# A fitted model's guesses (not simulated directly)

[ML-DFT-r2SCAN] Ni3Ga in contact with GaN(000-1): specific interface energy γ_i = 1.70 J/m²
[ML-DFT-r2SCAN] MoAl5 in contact with AlN(0001): specific interface energy γ_i = 1.86 J/m²
[ML-DFT-r2SCAN] Ta5Si3 on Cd2SeTe(110): specific interface energy γ_i = 1.43 J/m²
[ML-DFT-r2SCAN] Pd2B in contact with InP(001): specific interface energy γ_i = 0.46 J/m²
[ML-DFT-r2SCAN] Ta2Co in contact with GaN(000-1): specific interface energy γ_i = 0.99 J/m²
[ML-DFT-r2SCAN] Nb3Se4 on AlN(0001): specific interface energy γ_i = 2.11 J/m²
[ML-DFT-r2SCAN] ZrCr2 on InGaP2(001): specific interface energy γ_i = -0.61 J/m²
[ML-DFT-r2SCAN] HfSi on AlN(10-10): specific interface energy γ_i = 2.28 J/m²
[ML-DFT-r2SCAN] ScRu in contact with GaN(10-10): specific interface energy γ_i = 0.18 J/m²
[ML-DFT-r2SCAN] Ni2Si in contact with 6H-SiC(0001): specific interface energy γ_i = 1.93 J/m²
[ML-DFT-r2SCAN] Rh2Sn in contact with Ga2AsSb(001): specific interface energy γ_i = 0.33 J/m²
[ML-DFT-r2SCAN] Hf2Au in contact with CdTe(001): specific interface energy γ_i = 0.46 J/m²